Crystal	Symmetry	System	Functional	Valence band maximum below the vacuum level [eV]
(010) monoclinic CdS3Zn2 surface	Cc	from the bulk band edges	ML-hybrid DFT (HSE06)	6.68
(100) orthorhombic Co2O4Si surface	Pnma	from the bulk band edges	ML-r²SCAN+U	5.41
TlAl3(BO3)4	R32	(0001) surface, from the bulk band edges	ML-DFT (r2SCAN)	7.23
KAlBr4	P21/c	(100) surface, from the bulk band edges	ML-hybrid DFT (HSE06)	7.70
BaMnO3	Pm-3m	(100) surface, from the bulk band edges	ML-hybrid DFT (HSE06)	5.76
(100) monoclinic B2LaLiO6Rb2 surface	P2_1/c	from the bulk band edges	ML-hybrid DFT (HSE06)	5.48
(102) monoclinic AuF7SnSr surface	Pc	from the bulk band edges	ML-hybrid DFT (HSE06)	7.81
(101) orthorhombic K2Pt3S4 surface	Ibam	from the bulk band edges	ML-DFT (r2SCAN)	4.49
(011) monoclinic Bi2Cs4Mg surface	P2_1/c	from the bulk band edges	ML-DFT (r2SCAN)	2.15
HfMg5Zn3O10	C2	(101) surface, from the bulk band edges	ML-hybrid DFT (HSE06)	6.28
(123) tetragonal Se2Si surface	I4	from the bulk band edges	ML-DFT (r2SCAN)	6.47
(010) orthorhombic Mg4OSe3 surface	Pmn2_1	from the bulk band edges	ML-hybrid DFT (HSE06)	6.65
(011) monoclinic H6Na2O6Sn surface	P2_1/c	from the bulk band edges	ML-hybrid DFT (HSE06)	6.99
(100) monoclinic Ge2NbO6 surface	C2/c	from the bulk band edges	ML-hybrid DFT (HSE06)	5.84
SrB2O4	C2/m	(100) surface, from the bulk band edges	ML-r²SCAN+rVV10	6.05
(10-12) trigonal FeO6P2 surface	P-31m	from the bulk band edges	ML-r²SCAN+U	6.76